Estimates, from a fitted model

ML-estimated highest Raman-active frequency [meV]
TiCrMoO7 120
Ca2InAsO6 98.7
NaAgGe2 36.4
Rb2AgTbCl6 (Fm-3m) 36.5
LaSi3P3O15 157
SeNO 163
cubic (OH4)2SnCl6 (Fm-3m, no. 225) 313
HgBi2Se4 22.2
Al6Sn2Se11 50.4
Cd(ClO3)2 131
CuFe3S (Pm-3m) 50.7
LiYH2CO5 360
Y5NO10 118
CeLu2O5 84.1
Na2PdSi2 64.5
InSbH4NO4Cl 338
cubic AlSb0.4As0.6 (F-43m, no. 216) 45.4
Li3IO4 94.5
GeBiO3 100
ZrCl0.7I0.3O0.43 71.3
Au2Se2.7S0.3O10 125
CsCl0.95Br0.05 13.9
Li5H7(Se2O9)2 293
cubic AsGa0.12In0.88 (F-43m, no. 216) 29.6